Surrogate-model predictions

Calculations on Ge on Al's site next to interstitial Cl in zinc-blende AlAs [F-43m] with ML-estimated HSE06 yield a binding energy with the Fermi level at the conduction band's bottom of 0.58 eV. Calculations on a nearest-neighbor pair of a Fe interstitial and an extra, interstitial C atom in MgO [Fm-3m] with ML-estimated HSE06 yield a binding energy when E_F lies at the conduction band's bottom of 0.99 eV.